AgIn5Se8(001) with a LuPd(110) overlayer by ML-r2SCAN+rVV10 with HSE06 band edges (remark: this method failed a lab check) → φBn 0.44 eV
HfO2(010) (Pbca) with a TiAl3(112) overlayer by ML-r2SCAN+rVV10 with HSE06 band edges (remark: this method failed a lab check) → φBn 1.34 eV
AlInP2(100) [zincblende (110)] with a hexagonal NbN(10-10) overlayer by ML-r2SCAN+rVV10 with HSE06 band edges (remark: this method failed a lab check) → φBn 0.93 eV
Te(10-10) with a Pb(111) overlayer by ML-r2SCAN+rVV10 with HSE06 band edges (remark: this method failed a lab check) → φBn 0.22 eV
TbN(100) with a hexagonal Co(0001) overlayer by ML-r2SCAN+rVV10 with HSE06 band edges (remark: this method failed a lab check; 4f levels left out) → φBn -0.14 eV
P-6m2 LiPd(0001) on Aea2 Si2CN4(100) by ML-r2SCAN+rVV10 with HSE06 band edges (remark: this method failed a lab check) → φBn 2.56 eV
P-421c Pd4Se(110) on I41/amd ZrSiO4(100) by ML-r2SCAN+rVV10 with HSE06 band edges (remark: this method failed a lab check) → φBn 2.44 eV
SrMg2Sb2(10-11) with a δ-NbN(100) overlayer by ML-r2SCAN+rVV10 with HSE06 band edges (remark: this method failed a lab check) → φBn 0.44 eV
GeAsSe(001) with a Zr(0001) overlayer by ML-r2SCAN+rVV10 with HSE06 band edges (remark: this method failed a lab check) → φBn 1.31 eV
FeGa3(111) with a RuAl(110) overlayer by ML-r2SCAN+rVV10 with HSE06 band edges (remark: this method failed a lab check) → φBn 0.33 eV
Pmmn Ag3Sn(100) on P41212 SiO2(101) by ML-r2SCAN+rVV10 with HSE06 band edges (remark: this method failed a lab check) → φBn 3.30 eV
I4/mmm ZrAl3(001) on P2/c YTaO4(010) by ML-r2SCAN+rVV10 with HSE06 band edges (remark: this method failed a lab check) → φBn 0.73 eV
AgAlTe2(101) with a MgAg(110) overlayer by ML-r2SCAN+rVV10 with HSE06 band edges (remark: this method failed a lab check) → φBn 1.00 eV
Fd-3m LiZn(111) on Fm-3m BaF2(111) by ML-r2SCAN+rVV10 with HSE06 band edges (remark: this method failed a lab check) → φBn 1.87 eV
rhombohedral GeTe(11-20) with a monoclinic MoO2(100) overlayer by ML-r2SCAN+rVV10 with HSE06 band edges (remark: this method failed a lab check) → φBn 0.59 eV
OsAs2(101) with a RuB2(001) overlayer by ML-r2SCAN+rVV10 with HSE06 band edges (remark: this method failed a lab check) → φBn 0.67 eV